A fitted model's guesses for possibly hypothetical materials

Calculations on ordered BeZnTe0.5Se1.5 in No. 5 with ML-HSEsol yield a static dielectric constant κ of 8.6. With ML-DFT (r2SCAN), we obtain for AgP2 in P21/c a static dielectric constant κ of 13.8. Calculations on Nb2MoO8 in No. 1 with ML-DFT (r2SCAN) yield a static dielectric constant κ of 24.6. Calculations on Ba3NpTa2RuO14 in No. 189 with ML-r2SCAN and HSE06 yield a static dielectric constant κ of 23.4. With ML-DFT (r2SCAN), we obtain for Ba3(AlO3)(AsO4) in No. 186 a static dielectric constant κ of 12.7. Calculations on MgMnV2O6 in No. 8 with ML-r2SCAN+U and HSE06 yield a static dielectric constant κ of 13.8. With ML-DFT (r2SCAN), we obtain for Cs2Se2S in No. 36 a static dielectric constant κ of 7.1. With ML-DFT (r2SCAN), we obtain for CsInCl2F2 in No. 123 a static dielectric constant κ of 7.1. Calculations on EuCl2 in No. 62 with ML-r2SCAN+rVV10 and HSE06 yield a static dielectric constant κ of 8.7. With ML-DFT (r2SCAN), we obtain for KInS2 in Pna21 a static dielectric constant κ of 7.9. Calculations on ordered ZnSiAs0.5P1.5 in No. 5 with ML-DFT (r2SCAN) yield a static dielectric constant κ of 11.5. Calculations on La4ZnO7 in No. 1 with ML-r2SCAN and HSE06 yield a static dielectric constant κ of 22.2. With ML-r2SCAN+U and HSE06, we obtain for FePbSn2O6 in No. 65 a static dielectric constant κ of 26.9. Calculations on Cu2Ta4O11 in No. 53 with ML-r2SCANh yield a static dielectric constant κ of 57.6. With ML-DFT (r2SCAN), we obtain for Pb4CoSnSi4O14 in No. 15 a static dielectric constant κ of 17.5. Calculations on Sr3Nd2MoO9 in No. 15 with ML-DFT (r2SCAN) yield a static dielectric constant κ of 30.6.